Output of a DFT surrogate for materials that may not exist (not calculations)

Crystal, Space group, Functional, Average phonon frequency [1/cm]
CuCd2GaSe4, I-42m, ML-r2SCAN+rVV10, 138
Ti-Pd-Pb compound TiPdPb, C2, ML-DFT-r2SCAN, 140
niobium bismuth telluride Nb5Bi2Te2, Pmna, ML-r2SCAN+rVV10, 142
Sr2GaGeSb3O13, P-1, ML-DFT-r2SCAN, 376
Zn2HgCdTe4, I-42m, ML-r2SCAN+rVV10, 109
titanium tungsten oxide TiW3O9, Cc, ML-r2SCAN+U, 379
Cu3Sn7Sb7Mo2Ru7O51, P-31c, ML-r2SCAN+U, 375
NaCuS, Pnma, ML-DFT-r2SCAN, 176
Zn2NiTa2O8, C2/c, ML-r2SCAN+U, 358
SrCu3Ga2Sb2O12, Pn-3, ML-DFT-r2SCAN, 363
zirconium vanadium nickel oxide ZrV3NiO11, P-1, ML-r2SCAN+U, 397
strontium magnesium arsenide SrMg2As2, I4/mmm, ML-DFT-r2SCAN, 167
NiHf4N6, P42/mnm, ML-DFT-r2SCAN, 352
Fe3Ge4, C2/m, ML-DFT-r2SCAN, 181
CuC10N4H4S4Cl2, P-1, ML-r2SCAN+rVV10, 784
Sc4Si2O, I4/mmm, ML-DFT-r2SCAN, 240